# Surrogate-model predictions (not first-principles results)

[ML-r2SCAN+rVV10 with HSE06 band edges] TiSi₂(001) (Fddd)/Si₂CN₄(100) (Aea2) stack (remark: this method failed a lab check): E_F − E_v at the interface = 2.90 eV